# Neural-network predictions for real and hypothetical materials

rhombohedral Na4Y3NpS8 (space group R-3m) | ML-r2SCAN+rVV10 | hole effective mass m_p*: 3.04 m_0
melt-quenched amorphous Si-doped La2O3 (16 cation % Si) | ML-r2SCAN+rVV10 (remark: a learned potential made the glass) | energy of formation: -3.62 eV atom⁻¹
orthorhombic Ca3Cu11GeAs5 (space group Cmmm) | ML-PBEsol + SOC | bulk resistivity at room temperature: 28.2 μΩ cm
rhombohedral K2Hf(OH)6 (space group R-3) | ML-r²SCAN | ion-clamped dielectric constant: 2.59
amorphous Ni73Cu10P6Ti11 | ML-r²SCAN (remark: a learned potential made the glass) | mass density (ρ): 8.27 g/cm3
tetragonal CoPd8 (space group I4/mmm) | ML-r²SCAN | estimated band gap E_g: 0.00 eV
orthorhombic Hf12TaCo3Ge5 (space group Pnma) | ML-r²SCAN | ħω_p: 1.82 eV
Na2NiF4 (space group P-3m1) | ML-HSE | ion-clamped dielectric constant: 2.00
V5Si3–AlN(0001) interface | ML-r2SCAN with HSE06 band edges (remark: this method failed a lab check) | electron barrier height: 2.40 eV
melt-quenched amorphous Si28.8B9.6Al3.3O21N37.3 | ML-r2SCAN with HSE06's shift (remark: a learned potential made the glass; this method failed a lab check) | estimated Tauc-plot optical bandgap: 4.81 eV
tetragonal Li2CdSiTe4 (space group I-4) | ML-r2SCAN+rVV10 | E_form: -0.61 eV atom⁻¹
orthorhombic TlMnTaSe3 (space group Cmcm) | ML-r²SCAN | E_form: -0.76 eV atom⁻¹
melt-quenched amorphous Si19.9B9.5Al7.1Y5O31N27.5 | ML-r2SCAN with HSE06's shift (remark: a learned potential made the glass; this method failed a lab check) | estimated Tauc-plot optical bandgap: 4.80 eV
Nb3Pt–ZnO(0001) interface | ML-r2SCAN with HSE06 band edges (remark: this method failed a lab check) | electron barrier height: -0.68 eV
LaPdCuAs2 (space group I-4m2) | ML-HSE | estimated band gap E_g: 0.00 eV
tetragonal TbSF (space group P4/nmm), Sc_Tb, at the defect's most favorable μ limit | ML-r2SCAN with HSE06 band edges (remark: further charges may be stable) | defect formation enthalpy with the Fermi energy at midgap: 0.54 eV
amorphous Nb42Cu31In27 oxide | ML-r2SCAN+rVV10 (remark: a learned potential made the glass) | energy of formation: -2.26 eV atom⁻¹
orthorhombic Ta5Os4B2 (space group Cmmm), (151) surface plane | ML-r²SCAN | E_vac − E_F: 4.46 eV
monoclinic Cd2SbAs (space group P2_1/c) | ML-r2SCAN and r2SCAN+rVV10 | static dielectric constant ε_0: 31.6
cubic Ga7AlP8 (space group F-43m), (100) surface plane, from the bulk band edges | ML-HSE | ionization potential: 5.35 eV
melt-quenched amorphous silicon-selenium-sulfur (14 at.% Si, 31 at.% Se and 55 at.% S) | ML-r2SCAN+rVV10 (remark: a learned potential made the glass) | energy of formation: -0.17 eV atom⁻¹
monolayer MoS2 on CoSi2(110) | ML-r2SCAN+rVV10 with HSE06 band edges (remark: this method failed a lab check) | electron barrier height: 0.58 eV
Cd0.0625Mg0.9375Se/In0.25Al0.75As0.1875Sb0.8125 on GaSb(001) | ML-HSE06 + SOC (remark: this method failed a lab check) | valence-band offset (Cd0.0625Mg0.9375Se minus In0.25Al0.75As0.1875Sb0.8125): -1.99 eV
a-SiO2/a-HfO2 (Be oxide layer) | ML-r²SCAN (remark: a learned potential made the glass; this method failed a lab check; the HfO2 is largely crystalline) | V_t shift: 0.054 V